A fitted model's guesses for materials that may not exist

Q: What does ML-r2SCAN meta-GGA give for the (1 0 0) surface of Mg16Ga7AlP8N32 (#8)?
A: The surface energy γ is 1.60 J m-2.

Q: What does ML-r2SCAN meta-GGA give for the (1 3 1) surface of Mo2Mn2C3 (#63)?
A: The surface energy γ is 2.06 J m-2.